Machine-learning estimates for materials that may not exist (not calculations).

| formula | method | remark | Young's modulus [GPa] |
|---|---|---|---|
| amorphous Al0.35Si0.32B0.27Zr0.06O1.69 | ML-r²SCAN+rVV10 | a learned potential made the glass | 71 |
| amorphous Sn0.71Ga0.16In0.13O1.86 | ML-r²SCAN+rVV10 | a learned potential made the glass | 128 |
| amorphous Al0.6Ba0.2Si0.16B0.04O1.48 | ML-r²SCAN+rVV10 | a learned potential made the glass | 78 |
| amorphous In67Zn17Hf16 oxide | ML-r²SCAN+rVV10 | a learned potential made the glass | 111 |
| amorphous P0.93Ba0.07O2.395 | ML-r²SCAN+rVV10 | a learned potential made the glass | 48 |
| amorphous Si0.31As0.29Te0.4 | ML-r²SCAN+rVV10 | a learned potential made the glass | 23 |
| amorphous Si56La44 oxide | ML-r²SCAN+rVV10 | a learned potential made the glass | 75 |
| Ga0.78Si0.12B0.1 glass | ML-r²SCAN | a learned potential made the glass; the modulus is about 15% above a fully relaxed glass's | 80 |
| amorphous Sn0.14Ge0.39Sb0.13S0.34 | ML-r²SCAN+rVV10 | a learned potential made the glass | 42 |
| amorphous Sr0.48Si0.32Al0.2O1.42 | ML-r²SCAN+rVV10 | a learned potential made the glass | 67 |
| amorphous Ca0.52P0.25Na0.23O1.26 | ML-r²SCAN+rVV10 | a learned potential made the glass | 59 |
| Mg0.62Ti0.38 glass (mass density 2.137 g cm⁻³) | ML-r²SCAN+rVV10 | a learned potential made the glass | 60 |